Hf2Pt9Cu (No. 123) | ML-DFT (r2SCAN) | plasma energy: 4.09 eV
V2AsC (P63/mmc) | ML-DFT (r2SCAN) | Drude plasma frequency calculated with r2SCAN: 3.91 eV
CsTi3Bi5 (No. 191) | ML-DFT (r2SCAN) | plasma energy: 2.76 eV
Y2Rh3Zn (No. 166) | ML-DFT (r2SCAN) | plasma energy: 4.12 eV